Ba2Mg(PO4)2 (space group P2_1/c) / ML-DFT-r2SCAN / m_e*: 0.5 m_e
In2GaP3 (space group Cmc2_1) / ML-HSE06 with spin-orbit coupling where it matters, over all directions / m_e*: 0.12 m_e